Estimates from a network trained on simulations.

ML-r²SCAN+rVV10 with HSE06 band edges predicts that La incorporated on the Y sublattice in Y2Se3 (No. 70) (in the growth that favours it most) (remark: further charges may be stable) has an E_form (EF at midgap) of 0.4 eV.
ML-r2SCAN gives Ga2FeCr (No. 189) a compression modulus of 113 GPa.
ML-r²SCAN+rVV10 gives PtSi (101) [Pnma] on BN (0001) [P63/mmc], fit 2 (remark: this method failed a lab check) an interfacial work of separation of 0.4 J m-2.
ML-HSEsol gives BeCdGe2P4 (I-4) a formation energy of -0.2 eV atom⁻¹.
ML-r²SCAN with hybrid band edges gives amorphous Mg0.8Nb0.2O1.11N0.12 on 4H-SiC (remark: a learned potential made the glass; this method failed a lab check) a conduction band offset (insulator relative to the semiconductor) of -0.2 eV.
ML-r2SCAN gives AlLiGe (No. 216) an ε(0) of 17.
ML-r2SCAN predicts that Rb2GeSe3 (No. 12) has a direction-averaged phonon thermal conductivity of the isotopically pure crystal at 300 K from the Boltzmann transport equation with r2SCAN of 0.4 W/(m·K).
ML-HSE06 predicts that O incorporated on the P sublattice in ZnSiP2 (No. 122) (remark: further charges may be stable) has an acceptor ionization energy (0/1−) of 1.5 eV.
ML-r²SCAN+rVV10 with HSE06 band edges gives a Ti2GaN (0001) [P63/mmc] contact on Si (111) [Fd-3m] (remark: this method failed a lab check) a Schottky barrier to the conduction band of 0.4 eV.
ML-r²SCAN+rVV10 gives NiTe2 (0001) [P-3m1] on YNi2 (111) [Fd-3m] (remark: this method failed a lab check) an interfacial work of separation of 2.5 J m-2.
ML-r²SCAN with HSE06 band edges gives a Nb3Te/3C-SiC (001) Schottky junction (remark: this method failed a lab check) a Schottky barrier to the conduction band of 0.4 eV.
ML-r2SCAN gives the neutral N vacancy in TiLaN2 (No. 59) (N-rich) a formation energy of 3.5 eV.